Compound & Symmetry & Method & Result \\
\hline
ordered CsAl1.5Ga1.5 & C2/m & ML-r2SCAN, quasi-harmonic to first order & mean linear thermal expansion at 300 K by r2SCAN 21 10⁻⁶/K \\
YTaON2 & P-1 & ML-r2SCAN, quasi-harmonic to first order & mean linear thermal expansion at 300 K by r2SCAN 6 10⁻⁶/K \\
Hf15Ge3N22 & P63/mcm & ML-r2SCAN & mean linear thermal expansion at 300 K 7 ppm/K \\
Ti4BaS9 & Pmmn & ML-r2SCAN & mean linear thermal expansion at 300 K 16 ppm/K \\
zirconium monoxide & P-62m & ML-r2SCAN, quasi-harmonic to first order & mean linear thermal expansion at 300 K by r2SCAN 7 10⁻⁶/K \\
InTi4N5 & Immm & ML-r2SCAN+rVV10, quasi-harmonic to first order & mean linear thermal expansion at 300 K by r2SCAN 9 10⁻⁶/K \\
GaNiNb & F-43m & ML-r2SCAN, quasi-harmonic to first order & mean linear thermal expansion at 300 K by r2SCAN 7 10⁻⁶/K \\
VNbTiO6 & Pc & ML-r2SCAN & mean linear thermal expansion at 300 K 6 ppm/K \\
MnScBa3GeB2 & I4/mmm & ML-r2SCAN & mean linear thermal expansion at 300 K 15 ppm/K \\
Mo2TaHfO8 & Cm & ML-r2SCAN, quasi-harmonic to first order & mean linear thermal expansion at 300 K by r2SCAN 3 10⁻⁶/K \\
Y3Ag2Ga & P-3m1 & ML-r2SCAN & mean linear thermal expansion at 300 K 14 ppm/K \\
Ta5C6 & P63/mcm & ML-r2SCAN & mean linear thermal expansion at 300 K 5 ppm/K \\
Ca4GdZrRuO9 & P-1 & ML-r2SCAN & mean linear thermal expansion at 300 K 9 ppm/K \\
In2Pd3S2 & R-3m & ML-r2SCAN+rVV10, quasi-harmonic to first order & mean linear thermal expansion at 300 K by r2SCAN 16 10⁻⁶/K \\
Cu2Y2O5 & P2 & ML-r2SCAN, quasi-harmonic to first order & mean linear thermal expansion at 300 K by r2SCAN 7 10⁻⁶/K \\
Be2HgTe3 & Fdd2 & ML-r2SCAN+rVV10, quasi-harmonic to first order & mean linear thermal expansion at 300 K by r2SCAN 9 10⁻⁶/K \\
V2Nb5Ti5 & Ima2 & ML-r2SCAN, quasi-harmonic to first order & mean linear thermal expansion at 300 K by r2SCAN 8 10⁻⁶/K \\
CdSn2Rh3 & P321 & ML-r2SCAN & mean linear thermal expansion at 300 K 11 ppm/K \\
Au9Mn7 & I4/mmm & ML-r2SCAN & mean linear thermal expansion at 300 K 15 ppm/K \\
Mg5SnC6N12 & P-3m1 & ML-r2SCAN & mean linear thermal expansion at 300 K 11 ppm/K \\
P9Se2S & R3m & ML-r2SCAN & mean linear thermal expansion at 300 K 13 ppm/K \\
Zr10Nb18Al6V9Ni9C10 & Imm2 & ML-r2SCAN & mean linear thermal expansion at 300 K 6 ppm/K \\
C6H8N4O6S2 & C2/c & ML-r2SCAN, quasi-harmonic to first order & mean linear thermal expansion at 300 K by r2SCAN 21 10⁻⁶/K \\
ordered Mg0.125Cd0.875Se & F-43m & ML-r2SCAN & mean linear thermal expansion at 300 K 5 ppm/K \\